triclinic Li₂FeCrP₂O₁₀H₂ (P1̄, triclinic) was studied in ML-r2SCAN+U shifted to the HSE06 gap, where its efficiency of an ideal solar cell 0.5 μm thick by direct absorption equals 2.2 %.

Within ML-r2SCAN, tetragonal In₅Cu₄Nb (P4/mmm, tetragonal) is found to have a reflectance (633 nm) of 63.7 %.

tetragonal AgIn₄Ca₅ (P4/mmm, tetragonal) was studied in ML-r2SCAN, where its unscreened plasma energy of free electrons equals 5.78 eV.

Within ML-r2SCAN, hexagonal Co₃Y₇ (P6₃mc, hexagonal) is found to have a cohesive energy with spin-orbit coupling of 4.31 eV/atom.

a fcc platinum (110)/trigonal silica (101̄0) stack was studied in ML-r2SCAN+rVV10, where its shortest distance across equals 1.97 Å.

Within ML-r2SCAN+rVV10, C9Ba10O4 (P1) is found to have a density of 5.01 g/cm³.

Li_Cd in orthorhombic MgCdO₂ (Pna2₁, orthorhombic) (in the growth that favours it most) was studied in ML-r2SCAN with HSE06 band edges (remark: further charges may be stable), where its formation energy with Fermi level at valence band top (charge +1) equals 1.50 eV.

orthorhombic ZnRu₃Y₄ (Fdd2, orthorhombic) was studied in ML-r2SCAN, where its sunlight absorbed by an opaque piece equals 41.4 %.

monoclinic C₁₀H₈Te₂ (P2₁, monoclinic) was studied in ML-HSE06, where its estimated least direct gap equals 2.91 eV.

Within ML-r2SCAN+U, K3FeCu2O6 (C2/m) is found to have a distance to the next conduction band of its spin of 0.07 eV.

tetragonal Al₂Ge₃Sb₄TeSe₁₄ (I4̄2d, tetragonal) was studied in ML-r2SCAN shifted to the HSE06 gap, where its onset of direct absorption at 10 per μm equals 2.10 eV.

Within ML-r2SCAN, orthorhombic ScInN₂ (Pmc2₁, orthorhombic) is found to have a volume of 15.0 Å³ per atom.

Within ML-r2SCAN, tetragonal SnGaScBa₂O₃ (P4/nmm, tetragonal) is found to have a states at Fermi level of 0.079 per eV per atom.

Br on S's site in BS2 (P21/c) was studied in ML-HSE06 (remark: further charges may be stable), where its transition level below conduction band (0/-1) equals 1.56 eV.

Va_Ti in triclinic PtInTi₃Y₃O₁₄ (P1̄, triclinic) (in the growth that favours it most) was studied in ML-r2SCAN with HSE06 band edges (remark: further charges may be stable), where its formation energy with Fermi level at valence band top (charge +2) equals 4.36 eV.

Within ML-r2SCAN+U, orthorhombic Fe₄NbTa₃Mg₈O₂₄ (Fddd, orthorhombic) is found to have a distance to the next valence band of its spin of 0.005 eV.